These calculated values have been blurred a little, so none is exact

approximate HSE06 predicts that the C_O-La_Al complex in α-alumina has a (0/-1) defect level above the top of the valence band of 4.43 eV.
approximate HSE06 predicts that the Al_Hf-La_Zr complex in ordered Hf0.5Zr0.5O2 [Pc, No. 7] (an ordered alloy) (remark: the host may rearrange around Al_Hf–La_Zr(+1); a lower state of Al_Hf–La_Zr(+1) may be missing; Al_Hf–La_Zr(0) can rearrange into a lower defect; the host may rearrange around Al_Hf–La_Zr(0); Al_Hf–La_Zr can rearrange into a lower defect) has a (+1/0) defect level below the bottom of the conduction band of 4.19 eV.
approximate HSE06 predicts that the V_Se-V_Se complex in 2H-tungsten diselenide [P63/mmc, No. 194] has an E_bind for neutral pair from neutral constituents (positive means attraction) of 0.84 eV.
approximate HSE06 predicts that Ge on Al's site next to Si on Al's site in wurtzite AlN [P63mc] has an E_bind for Ge_Al (q = -1) + Si_Al (q = +1) ⇌ (Ge_Al-Si_Al) (q = 0) (positive means attraction) of 0.64 eV.